Surrogate-model predictions

Q: What does surrogate HSE06 give for Zn on the Al sublattice immediately neighbouring F at an interstitial site in zinc-blende AlAs?
A: The complex binding energy with E_F at the valence band's top is 0.5 eV.

Q: What does ML-estimated HSE06 give for one K atom in an interstitial position paired with the N_O substitutional defect at nearest-neighbour distance in monoclinic Ga2O3?
A: The energy released by the reaction N_O(-1) + K_i(+1) → N_O–K_i(0) is 0.54 eV.